Estimates, from a fitted model

Columns: ML-estimated electron affinity E_A [eV]; ML-estimated volume per atom V₀ [Å³]
Yb0.04Eu0.96I2: 2.8, 41.7
ZnAg2C4O4N4: 2.5, 15.36
Li0.89P3Zn0.2Ge1.8Ga0.11: 4.1, 20.3